Predictions of a model fitted to DFT (not simulated directly).

1. a-Zr23.1Ti14.7O35.5N26.7: ML-r2SCAN+rVV10 (remark: a learned potential made the glass) density 5.12 g/cm³
2. Y3AsS3 (I4132, No. 214): ML-r2SCAN+rVV10 mean lattice thermal conductivity with one isotope of each element at 300 K by the Boltzmann equation in r2SCAN 4.8 W/(m K)
3. Mg-Pt-Zn compound Mg2Pt3Zn (Cmmm, No. 65): ML-r2SCAN plasma frequency 6.82 eV
4. Mn2SiSe4 (Pnma), at 300 K: ML-r2SCAN isotopically pure lattice thermal conductivity 1.73 W/(m K)
5. GaBF4 (P213, No. 198): ML-r2SCAN mean electron mass 1.61 electron masses
6. Mn-Fe-Pd compound MnFe5Pd2 (P-4m2, No. 115): ML-r2SCAN bulk modulus 156 GPa
7. CuSbS2 (Pnma), Ni on Cu's site: ML-r2SCAN+rVV10 with HSE06 band edges (remark: further charges may be stable) transition level above valence band (0/-1) 1.21 eV
8. magnesium cobalt silicide (MgCo2Si6) (Pm, No. 6): ML-r2SCAN energy of formation -0.16 eV per atom
9. amorphous antimony-tellurium (16 at.% Sb and 84 at.% Te): an ML model of a learned potential density 6.06 g/cm³
10. R-3c Cr2O3(0001) with a Fm-3m K2O(110) overlayer: ML-r2SCAN+rVV10 (remark: this method failed a lab check) work of separation 2.03 J/m²
11. Al2O3 covered by AlBa, interfacial oxygen 4.5 nm⁻²: ML-r2SCAN (remark: a learned potential made the glass; this method failed a lab check) effective work function 3.14 eV
12. copper platinum rhodium sulfide (CuPtRhS4) (Imma, No. 74): ML-r2SCAN bulk modulus 117 GPa
13. a-Ba21Ca12.8Zr11.8O48.4N6: ML-r2SCAN (remark: a learned potential made the glass) static dielectric constant 17.0
14. Pr-Pd-Sn compound PrPdSn (P-62m, No. 189): ML-PBEsol with spin–orbit coupling resistivity at 300 K 44.8 μΩ cm
15. indium tantalum fluoride (InTaF6) (Fm-3m, No. 225), (100) surface, from the bulk band edges: ML-HSE06 ionization potential 7.81 eV
16. Mg5Zn10Te6S9 (Cmc21, No. 36): ML-HSE06 static permittivity 8.4
17. P6/mmm YSi2(10-10) with a Cmcm ZrGe2(021) overlayer: ML-r2SCAN+rVV10 (remark: this method failed a lab check) work of separation 1.74 J/m²
18. junction between In0.6875Al0.3125As0.0625Sb0.9375 and In0.1875Al0.6875Ga0.125Sb on In0.4375Al0.5625Sb(001): ML-HSE06 with spin–orbit coupling (remark: this method failed a lab check) hole barrier from the first layer into the second 0.13 eV
19. Au(001) on NaF(110) (rock salt structure): ML-r2SCAN+rVV10 (remark: this method failed a lab check) work of separation 0.53 J/m²
20. cesium vanadium molybdenum oxide (CsVMoO6) (Ima2, No. 46): ML-HSE06 estimated band gap 3.55 eV
21. F-43m GaSb(110) on Fm-3m Cu(110): ML-r2SCAN+rVV10 (remark: this method failed a lab check) work of separation 1.89 J/m²
22. Na2Fe(SO4)2·6H2O (P21/c), (10-2) surface, from the bulk band edges: ML-r2SCAN+U ionization potential 4.77 eV
23. gallium titanium oxide (Ga2Ti2O7) (C2/m, No. 12): ML-r2SCAN mean electron mass 3.3 electron masses
24. amorphous silicon-antimony-selenium-sulfur (7 at.% Si, 20 at.% Sb, 43 at.% Se and 30 at.% S): ML-r2SCAN with HSE06's shift (remark: a learned potential made the glass; this method failed a lab check) estimated Tauc gap 1.50 eV